Estimates, from a fitted model

For each compound: ML-estimated band gap [electron volts]; ML-estimated energy of formation [eV atom⁻¹]; ML-estimated hardness [GPa]; ML-estimated static relative permittivity
Cu₂Ga₂MgGeS₇ | 2.5 -0.8 4.19 9.0
PdS1.8O0.2 | 1.0 -0.29 3.42 12.4
Sm1.98Y0.02S3 | 2.6 -2.3 3.34 20.3
CaH₄N₂ | 4.5 -0.58 2.89 6.6
Zn₃Na₂S₄ | 3.6 -1.1 1.52 10.3
ZnSn₀.₉₇Si₀.₀₃Sb₂ | 0.36 -0.10 3.06 17.1
BiYSbBrO₄ | 2.2 -2.2 3.26 24.1
Na₂Sr₃Si₃O₁₀ | 6.4 -3.2 5.8 8.5
CaVAsO₅.₉₅S₀.₀₅ | 2.8 -2.3 5.5 13.4
ScAg₃Se₃ | 0.9 -0.74 1.04 18.1
K₃Y₀.₉₉Te₀.₀₁P₂O₈ (P2₁/m) | 7.4 -2.9 3.24 8.7
La0.06Al0.94N (P63mc) | 5.3 -1.6 17.9 11.5
TlScAs2S6 (P21) | 1.9 -0.67 1.27 17.3
Bi₄Te₄IBr₃ | 0.54 -0.40 0.84 33.0
Ag₂Cd₃Se₄ | 1.2 -0.49 0.83 11.2
AlZnAsSe | 2.5 -0.75 3.53 10.0